Task: estimate the ML model of the study of a defect (r2SCAN, against HSE06's band edges) result for the point defect Na_i in Al2MgSiN4 (space group I-42m) (remark: further charges may be stable).
Answer: defect's formation energy in mid-gap, under the growth that favours it 4.26 eV

Q: What does ML-r2SCAN+rVV10 give for amorphous La37As18Sb8Se37 (remark: a learned potential made the glass)?
A: The Young's modulus is 45.1 GPa.